# Predictions of a model fitted to DFT for known or invented materials (not calculations)

Calculations on an AgMg(110)/rutile-structured SnO2(101) stack with ML-r2SCAN+rVV10 with HSE06 band edges yield an electron barrier of -0.29 eV.
Calculations on Pt3Sn(111) on YF3(001) (β-YF3 structure) with ML-r2SCAN+rVV10 with HSE06 band edges yield an electron barrier of 4.96 eV.
Calculations on an Au(001)/X2 oxyorthosilicate-structured Y2SiO5(001) stack with ML-r2SCAN+rVV10 with HSE06 band edges yield an electron barrier of 4.09 eV.
With ML-r2SCAN+rVV10 with HSE06 band edges, we obtain for Pb(111) on B2O3(01−11) (trigonal boria structure) an electron barrier of 2.64 eV.
Calculations on a W(110)/γ-LiAlO2-structured LiAlO2(100) stack with ML-r2SCAN+rVV10 with HSE06 band edges yield an electron barrier of 2.28 eV.
Calculations on a Pt(111)/ilmenite-structured ZnTiO3(0001) stack with ML-r2SCAN+rVV10 with HSE06 band edges yield an electron barrier of 2.93 eV.
Calculations on a Re(0001)/β-NaFeO2-structured LiGaO2(100) stack with ML-r2SCAN+rVV10 with HSE06 band edges yield an electron barrier of 1.60 eV.
Calculations on K(110) on TiO2(001) (brookite structure) with ML-r2SCAN+rVV10 with HSE06 band edges yield an electron barrier of 0.20 eV.
With ML-r2SCAN+rVV10 with HSE06 band edges, we obtain for an Ag(001)/orthorhombic perovskite-structured NaTaO3(001) stack an electron barrier of 0.21 eV.
Calculations on a Li(110)/TiO2(001) (brookite type) stack with ML-r2SCAN+rVV10 with HSE06 band edges yield an electron barrier of 0.17 eV.
Calculations on RuAl(110) on Sr-ended SrZrO3(101) (orthorhombic perovskite structure) with ML-r2SCAN+rVV10 with HSE06 band edges yield an electron barrier of 1.75 eV.
With ML-r2SCAN+rVV10 with HSE06 band edges, we obtain for a Tl(0001)/pseudobrookite-structured Ta3N5(011) stack an electron barrier of 0.00 eV.
With ML-r2SCAN+rVV10 with HSE06 band edges, we obtain for Cu3Au(111) on HfGeO4(112) (scheelite structure) an electron barrier of 3.06 eV.
With ML-r2SCAN+rVV10 with HSE06 band edges, we obtain for a Pt3Sn(111)/ZrO2(−111) (baddeleyite type) stack an electron barrier of 2.02 eV.
With ML-r2SCAN+rVV10 with HSE06 band edges, we obtain for a Cr(110)/rock salt-structured SrO(110) stack an electron barrier of 0.90 eV.
With ML-r2SCAN+rVV10 with HSE06 band edges, we obtain for a Mo(110)/β-YF3-structured YF3(001) stack an electron barrier of 3.73 eV.
Calculations on a Mg(0001)/rock salt-structured NaCl(110) stack with ML-r2SCAN+rVV10 with HSE06 band edges yield an electron barrier of 2.11 eV.
Calculations on Pt3Sn(111) on HfO2(−111) (baddeleyite structure) with ML-r2SCAN+rVV10 with HSE06 band edges yield an electron barrier of 2.50 eV.
With ML-r2SCAN+rVV10 with HSE06 band edges, we obtain for an Al(111)/sinoite-structured Si2N2O(010) stack an electron barrier of 3.78 eV.
With ML-r2SCAN+rVV10 with HSE06 band edges, we obtain for a Ni(001)/thortveitite-structured Y2Si2O7(111) stack an electron barrier of 2.42 eV.
With ML-r2SCAN+rVV10 with HSE06 band edges, we obtain for a Cr(110)/rock salt-structured BaO(001) stack an electron barrier of 0.50 eV.
With ML-r2SCAN+rVV10 with HSE06 band edges, we obtain for a Nb(110)/litharge-structured SnO(001) stack an electron barrier of -0.16 eV.
With ML-r2SCAN+rVV10 with HSE06 band edges, we obtain for W(110) on Hf-ended SrHfO3(101) (orthorhombic perovskite structure) an electron barrier of 2.19 eV.
Calculations on Ta(110) on Si2N2O(110) (sinoite structure) with ML-r2SCAN+rVV10 with HSE06 band edges yield an electron barrier of 3.62 eV.
With ML-r2SCAN+rVV10 with HSE06 band edges, we obtain for an Ir(111)/B-type pentoxide-structured Ta2O5(100) stack an electron barrier of 1.32 eV.
With ML-r2SCAN+rVV10 with HSE06 band edges, we obtain for Al(111) on La2SiO5(−101) (X1 oxyorthosilicate structure) an electron barrier of 2.04 eV.
Calculations on a CuPd(110)/Si3N4(0001) (β-silicon nitride type) stack with ML-r2SCAN+rVV10 with HSE06 band edges yield an electron barrier of 4.03 eV.
Calculations on an Al3Sc(111)/wurtzite-structured BeO(10−10) stack with ML-r2SCAN+rVV10 with HSE06 band edges yield an electron barrier of 4.77 eV.
Calculations on a TiAl(101)/Si-terminated X1 oxyorthosilicate-structured La2SiO5(010) stack with ML-r2SCAN+rVV10 with HSE06 band edges yield an electron barrier of 1.58 eV.
With ML-r2SCAN+rVV10 with HSE06 band edges, we obtain for a Ni(001)/zircon-structured ScPO4(100) stack an electron barrier of 2.20 eV.
With ML-r2SCAN+rVV10 with HSE06 band edges, we obtain for an Y(0001)/TiO2-terminated cubic perovskite-structured SrTiO3(001) stack an electron barrier of -0.06 eV.
Calculations on a Cr(110)/paratellurite-structured TeO2(100) stack with ML-r2SCAN+rVV10 with HSE06 band edges yield an electron barrier of 1.84 eV.